Wherever a method is named below, the value is a machine-learned estimate of what it would give, not a calculation or measurement. Some random noise has been added.

For the (V_N + As_B) complex in h-boron nitride (P6₃/mmc, hexagonal), the pairing energy for neutral pair from neutral constituents (positive means attraction) expected from surrogate DFT-HSE06 is about 4.99 eV.
The interstitial binding energy (relative to the existing neutral cluster and a distant neutral interstitial, positive if bound) obtained with surrogate DFT-HSE06 for tungsten at an interstitial site trapped by a vacant site bordered by two Ge in substitutional positions in silicon (Si) is about 3.2 eV.
Surrogate DFT-HSE06 puts the complex binding energy (positive = bound) for neutral pair from neutral constituents for interstitial Hf next to interstitial Zr in zinc-blende ZnSe (F-43m) at 1.3 eV.
Here the separation energy per unit area (after relaxation, impurity kept on the side that minimizes the energy) for the interface between Ga(010) and CaTiO3(001) containing boron at 7.3 atoms per nm² (remark: not checked against measurements) is given by surrogate DFT-r2SCAN as 0.65 J m-2.
For the binding energy Eb for neutral defects (positive = bound) of a sodium–cobalt defect pair (Na_Hf–Co_i) in zircon-type HfO4Si, surrogate DFT-HSE06 yields 8.7 eV.
Property: relaxed work of separation; system: Ir(111) on Na2O(111) with 11.5 atoms of oxygen per square nanometre where the two meet (remark: not checked against measurements); surrogate DFT-r2SCAN value: 0.8 J m-2.
Property: work of separation (relaxed separated slabs minus the joined interface, per unit area, with the impurity on its preferred side); system: Cu(111) on MgB2(10-11) with hydrogen at a coverage of 2/3 ML between them (remark: this method has passed no lab check, and failed one on pairs that react); surrogate r2SCAN+rVV10 value: 0.9 J m-2.
Estimated interstitial binding energy (relative to the existing neutral cluster and a distant neutral interstitial, positive if bound) for germanium (Ge) containing an interstitial iron atom attached to the vacancy-centred S3V cluster (surrogate DFT-HSE06): 2.51 eV.
Note that the surrogate DFT-HSE06 binding energy (positive = bound) for neutral defects for the Te(O)–Ni(Cu) complex in cuprite (red copper oxide) is -0.15 eV.
Going by surrogate DFT-HSE06, the pair binding energy (neutral defects, positive = bound) for Bi on Sr's site next to interstitial H in tetragonal SrTiO3 (I4/mcm) should be about 0.8 eV.
Estimated binding energy for neutral defects (positive if bound) for Pd replacing Ge complexed with Br replacing O in rutile germanium dioxide (P4₂/mnm, no. 136) (surrogate DFT-HSE06): 3.6 eV.
The surrogate DFT-HSE06 value of the binding energy (positive if they attract) (between neutral defects) for the antimony-ruthenium pair (Sb_W–Ruᵢ) in 2H-WS₂ is 1.56 eV.
The surrogate DFT-HSE06 prediction for the pair binding energy (neutral defects, positive if bound) of a pair made of a substitutional Mo dopant and a substitutional Se dopant in Si is 1.9 eV.
[surrogate DFT-HSE06] The pair binding energy (neutral pair from neutral constituents, positive means attraction) for Ag on Si's site next to Sn on Si's site in diamond cubic Si (Fd-3m) is 0.15 eV.
